# ML estimates for possibly hypothetical materials

Formula, Space group, System, Theory, Heat of solution from its element [eV]
C, P6_3/mmc, dilute Nb solute, ML-r2SCAN+rVV10, 4.8
La, P6_3/mmc, dilute Ca solute, ML-r2SCAN, 0.2